Estimates, from a fitted model

Columns: ML-estimated highest phonon frequency [cm⁻¹]; ML-estimated total thermal conductivity [W/(cm K)]
Ba₂NiSO₆ | 1056 0.0251
Ca₂WO₅ | 889 0.0252
NbC₀.₉₆₀₃Ir₀.₀₀₉₇ | 561 0.61
Ca₃Ta₂ZnO₉ | 834 0.0198
La₂₅Co₄₉P₃₃ [P-6m2] | 361 0.050
NaYSe₂ | 201 0.0312
LaTl₃O₆ | 589 0.0208
Hg0.9Cd0.1Te [F-43m] | 149 0.0098
SrSi₄O₉ | 1141 0.0253
LuCdFeO4 | 657 0.0471
VZnO₃ | 934 0.0412
K6TiCoSe6 | 313 0.0088
NiSnSe | 237 0.086
K₂HfO₃ [Pnma] | 696 0.0223
Y₀.₉₄Ca₀.₀₆B₁₂ | 1059 0.78
TaP₀.₅As₁.₅ | 379 0.096
NaErP₄O₁₂ | 1259 0.0202
Fe₄O₉Rh₂ | 668 0.087
SrFe3(BiO3)4 | 655 0.0211
YMgPb | 251 0.110
ZrSiSe₄ | 479 0.0175
Y₄HgTe₇ | 194 0.0091
La₀.₈Sm₁.₂Co₃Al₉ | 387 0.137
TaN₀.₀₃₉₈C₀.₉₅₆₂ [Fm-3m] | 623 0.51